Estimates, from a fitted model

Each compound, then its ML-estimated band gap [electron volts]
RbZn2B3O7: 4.7
Ho0.75Bi1.25Se3: 0.57
La0.5Pr0.5Cd3As3: 0.39
cubic Zn0.95Hg0.05Te (F-43m, cubic): 2.0
BaHgGeS4: 3.1
Ta0.4Nb1.6Tl4O11: 2.5
SnCd4S6: 2.2
BaO2Tl2: 2.3
CrSeBr: 1.3
Ge(SO3)2: 5.8
Sm0.9Pr0.1O3H3: 5.4
Cs1.82Na0.18MgGe3Se8 (P212121): 2.2
Ge2H6O: 5.7
Al0.9Hg0.1Sb0.96Te0.04: 1.4
SrMn(SiO3)2: 5.1
Li1.84Ag0.16O: 4.4
AgCoO1.2S0.8: 1.2
NaSb0.5As0.5Pt2S6: 1.6
LiAl(IO3)4: 4.4
BaNd1.6Pr0.4MnS5: 1.9
KAlZn2Cl2O3: 6.1
CdSe0.41Te0.59: 1.4
Ba0.24Sr2.76In2As4O16: 3.8
HgC3S4Cl3: 3.1